Rough figures, taken from calculations and perturbed at random.

With exchange and correlation described by approximate DFT (r2SCAN), the maximum saddle-point energy of jumps in which the solute moves for vacancy-mediated Ge diffusion on the Ga sublattice in gallium monophosphide (GaP) (F-43m, #216, zinc-blende, q=-2) is about 2.4 eV.
Note on Pbca HfO2(010) on Pcca BiGaO3(001): valence band offset ΔEv (positive if lower in BiGaO3) with approximate r2SCAN+rVV10 with HSE06 band edges is about -2.37 eV.
[approximate r2SCAN (Ansatz, on VASP's structure)] The shift in the Schottky barrier for electrons for the Al-for-Ge substitution at plane 4, site 4 (2 Ge + 2 Si coordination) in a-Ti0.62(Si,Ge)0.38-on-Si0.5Ge0.5 contact sample 2 is 0.35 eV.
For a ZrSi2(010) [Cmcm]/LiF(100) [Fm-3m] junction (remark: this method failed a lab check: work of separation), we find the approximate r2SCAN+rVV10 ideal work of separation to be 0.68 J/m^2.
Turning to Y incorporated on the Al sublattice paired with C incorporated on the O sublattice in corundum (aluminum(III) oxide) (remark: the host may rearrange around C_O–Y_Al(+2)), the approximate PBE0 (+2/+1) double donor level above the valence band amounts to 4.0 eV.
The pairing energy (isolated defects minus complex) for (Si_{Ge}-V_{O})⁰ formed from Si_{Ge}⁰ + V_{O}⁰ obtained with approximate DFT (r2SCAN) for the O vacancy paired with Si incorporated on the Ge sublattice in rutile germanium(IV) oxide is 0.09 eV.
The predicted (+1/0) donor level above the valence band for O incorporated on the S sublattice paired with Cl incorporated on the S sublattice in tungstenite (tungsten(IV) sulfide) (P6_3/mmc, #194), using approximate hybrid DFT (HSE06), is about 1.74 eV.
